## SrHfPt6Ga4 in Pmmm
ML-r²SCAN results
minimum plasma energy ħω_p: 2.78 eV

## MgPt2Ba in No. 123
ML-r²SCAN results
minimum plasma energy ħω_p: 3.50 eV

## Zr4CoPd in No. 124
ML-r²SCAN results
minimum plasma energy ħω_p: 2.26 eV

## Pt3GeAg in No. 12
ML-r²SCAN results
minimum plasma energy ħω_p: 4.03 eV

## Y2ScRhZn3Ge2 in Amm2
ML-r²SCAN results
minimum plasma energy ħω_p: 2.55 eV

## Sr4Mg in I4/m
ML-r²SCAN results
minimum plasma energy ħω_p: 2.92 eV

## Mn4Zn2Ni5B4Rh5 in No. 187
ML-r²SCAN results
minimum plasma energy ħω_p: 2.51 eV

## CoRhPt2As2 in No. 115
ML-r²SCAN results
minimum plasma energy ħω_p: 2.84 eV

## Ba6AlSi2 in Immm
ML-r²SCAN results
minimum plasma energy ħω_p: 0.94 eV

## CaRhGa in Pnma
ML-r²SCAN results
minimum plasma energy ħω_p: 3.38 eV

## Y2Si4Al in No. 11
ML-r²SCAN results
minimum plasma energy ħω_p: 2.34 eV

## CoNi2Zn in No. 47
ML-r²SCAN results
minimum plasma energy ħω_p: 5.35 eV

## Y3Zn7Ga4 in No. 12
ML-r²SCAN results
minimum plasma energy ħω_p: 3.10 eV

## Hf6SiCo5 in No. 71
ML-r²SCAN results
minimum plasma energy ħω_p: 2.66 eV

## YRuPdGe2 in No. 119
ML-r²SCAN results
minimum plasma energy ħω_p: 3.35 eV

## LaNiGa2Al in No. 44
ML-r²SCAN results
minimum plasma energy ħω_p: 4.13 eV

## Hf6Zr2Fe15B10Mo3Os2 in No. 31
ML-r²SCAN results
minimum plasma energy ħω_p: 1.16 eV

## Sb2NiPd in No. 123
ML-r²SCAN results
minimum plasma energy ħω_p: 6.17 eV

## ScTiP in No. 62
ML-r²SCAN results
minimum plasma energy ħω_p: 1.34 eV

## Eu2NiSnAu5 in No. 75
ML-r²SCAN results
minimum plasma energy ħω_p: 2.79 eV

## HfNb2Co9 in No. 1
ML-r²SCAN results
minimum plasma energy ħω_p: 1.95 eV

## Ir4ZnHg3 in R-3m
ML-r²SCAN results
minimum plasma energy ħω_p: 4.21 eV

## Hf4H2CN in No. 63
ML-r²SCAN results
minimum plasma energy ħω_p: 3.50 eV

## Ga15Rh4Au2 in No. 15
ML-r²SCAN results
minimum plasma energy ħω_p: 3.00 eV